Surrogate-model predictions

When TiSi2(001) (Fddd)/CuTe(001) is calculated with estimated r2SCAN+rVV10, the work of separation is 0.9 J/m².

We ran estimated r2SCAN+rVV10 on monoclinic MoTe2(001)/YAg(110) and found that its work of separation is 1.5 J/m².

We ran estimated r2SCAN+rVV10 on WC(11-20)/KI(100) (remark: this method failed a lab check: work of separation) and found that its work of separation is 0.7 J/m².

We ran estimated r2SCAN+rVV10 on P63/mmc MoSe2(0001) on F-43m AlSb(111)A and found that its work of separation is 0.3 J/m².

We ran estimated r2SCAN+rVV10 on Cmcm BaZnOS(010) on R-3m CuCrO2(1-102) and found that its work of separation is 1.2 J/m².

We ran estimated r2SCAN+rVV10 on MoP2(010)/hexagonal Co(0001) and found that its work of separation is 2.8 J/m².

We ran estimated r2SCAN+rVV10 on InBi(001)/ScS(100) and found that its work of separation is 0.5 J/m².

When Rb2PtC2(10-10)/ZnO(10-10) is calculated with estimated r2SCAN+rVV10, the work of separation is 0.5 J/m².

When Fe3C(110)/GaSb(100) is calculated with estimated r2SCAN+rVV10 (remark: this method failed a lab check: work of separation), the work of separation is 2.1 J/m².

When MnPt(001)/RuB2(110) is calculated with estimated r2SCAN+rVV10, the work of separation is 3.8 J/m².

When CoB(210)/Al(100) is calculated with estimated r2SCAN+rVV10, the work of separation is 3.4 J/m².

When the Al3Sc(111)–W-ended WC(0001) (tungsten carbide structure) interface is calculated with estimated r2SCAN+rVV10 (remark: this method has passed no lab check, and failed one on pairs that react), the work of separation is 4 J/m².

We ran estimated r2SCAN+rVV10 on Cu2GeS3(010)/SrSe(100) and found that its work of separation is 0.4 J/m².

When body-centered cubic W(110)/MoSe2(0001) is calculated with estimated r2SCAN+rVV10 (remark: this method failed a lab check: work of separation), the work of separation is 1.2 J/m².

When cubic La(100)/Si(100) is calculated with estimated r2SCAN+rVV10 (remark: this method failed a lab check: work of separation), the work of separation is 3.8 J/m².

When TaS2(0001)/YPd3(110) is calculated with estimated r2SCAN+rVV10, the work of separation is 2 J/m².

We ran estimated r2SCAN+rVV10 on Fd-3m PrPt2(110) on P4/nmm WO3(001) (remark: this method failed a lab check: work of separation) and found that its work of separation is 1.9 J/m².

When TmAu(111)/V8N(100) is calculated with estimated r2SCAN+rVV10, the work of separation is 3.3 J/m².

When IrSi(011)/Sr(10-10) is calculated with estimated r2SCAN+rVV10, the work of separation is 2.3 J/m².

When P4/nmm SrHCl(001) on Fd-3m Ge(111) is calculated with estimated r2SCAN+rVV10, the work of separation is 0.3 J/m².

When Rh(111)/Er2O2Se(0001) is calculated with estimated r2SCAN+rVV10 (remark: this method failed a lab check: work of separation), the work of separation is 1.6 J/m².

When TaP(103)/Pd(110) is calculated with estimated r2SCAN+rVV10, the work of separation is 3.6 J/m².

We ran estimated r2SCAN+rVV10 on VH2(111)/Ti3InN(111) and found that its work of separation is 3.4 J/m².

When Ta2C(10-10)/PdSe2(001) is calculated with estimated r2SCAN+rVV10 (remark: this method failed a lab check: work of separation), the work of separation is 3.3 J/m².